# Learned estimates of DFT results for possibly hypothetical materials

At the ML-HSE06 level, Pb6O(BO3)3Br (space group P1) shows an electronic permittivity of 4.17.
According to ML-HSE06, Cu2VO3(PO4) (space group #8) has an electronic permittivity of 3.72.
At the ML-r²SCAN level, Mg3GeH5 (space group #63) shows an electronic permittivity of 6.07.
According to ML-HSE06, Y2GeSe4 (space group #12) has an electronic permittivity of 8.5.
At the ML-r²SCAN level, Ba3MgGe2O8 (space group #164) shows an electronic permittivity by r2SCAN of 3.45.
At the ML-r²SCAN level, ZrZn4CdMo6O25 (space group P4mm) shows an electronic permittivity by r2SCAN of 3.47.
At the ML-HSE06 level, (B4P5H20)(BF4) (space group P1) shows an electronic permittivity of 2.31.
According to ML-HSE06, K4NaCd3AsO8 (space group #166) has an electronic permittivity of 3.38.
According to ML-r2SCAN and HSE06, CaIrF6 (space group #148) has an electronic permittivity of 2.24.
According to ML-r²SCAN, Ga2IrNb3O12 (space group #14) has an electronic permittivity of 7.00.
According to ML-HSE06, YScO3 (space group #167) has an electronic permittivity of 3.98.
At the ML-r²SCAN level, NaSi2N3 (space group #144) shows an electronic permittivity by r2SCAN of 3.94.
At the ML-HSE06 level, NaLi5MgTe4 (space group #59) shows an electronic permittivity of 4.62.
According to ML-HSE06, Bi2ReO6 (space group #11) has an electronic permittivity of 6.77.
According to ML-r²SCAN, Sr3Ca2S5 (space group P-4m2) has an electronic permittivity of 4.42.
According to ML-r²SCAN, ordered YAl0.5Ga0.5O3 (space group #156) has an electronic permittivity by r2SCAN of 3.88.